ML-DFT (r2SCAN) gives Pu5Re3 in I4/mcm, no. 140 a formation energy per atom including spin-orbit coupling of 0.0 eV/atom.
ML-DFT (r2SCAN) gives Mn2BiPtO6 in Fm-3m a formation energy per atom including spin-orbit coupling of -1.3 eV/atom.